Rough figures, taken from calculations and perturbed at random

Formula & Symmetry & Case & Method & Remark & Result \\
\hline
4H-SiC & P63mc & complex of As substituting for Si and substitutional O on the C site at nearest-neighbour separation & approximate HSE06 & - & binding energy at E_F = the conduction band's bottom 1.95 eV \\
α-quartz SiO2 & - & 1NN complex of As at a site normally held by Si with Zr on the Si sublattice & approximate HSE06 & - & binding energy when E_F lies at mid-gap -0.1 eV \\
α-Al2O3 & - & interstitial F atom in charge state -1 & approximate r2SCAN & - & hopping barrier for long-range diffusion (in all three dimensions) 2.32 eV \\
HfO2 & Pca21 & lanthanum on the hafnium site paired with strontium in place of one hafnium atom & approximate HSE06 & - & fixed-charge binding energy for La_Hf(-1) + Sr_Hf(0) → La_Hf–Sr_Hf(-1) -0.06 eV \\
zinc-blende GaAs & - & Mg atom occupying a Ga site paired with an As vacancy & approximate HSE06 & v_As can rearrange into a lower defect & binding energy, neutral complex from neutral partners 1.74 eV \\
silicon & - & single Sn atom replacing Si paired with Ge occupying one Si site at nearest-neighbour distance & approximate HSE06 & - & Fermi-level-dependent binding energy at the conduction band's bottom 0.27 eV \\
wurtzite GaN & - & Ca on the Ga site paired with P at a N site & approximate HSE06 & Ca_Ga–P_N can rearrange into a lower defect & complex binding energy, Ca_Ga(0) + P_N(+1) → Ca_Ga–P_N(+1) 0.57 eV \\
zinc-blende SiGe & - & interstitial H next to an empty Si lattice site, an ordered alloy & approximate HSE06 & - & transition level above valence band (0/-1) -0.16 eV \\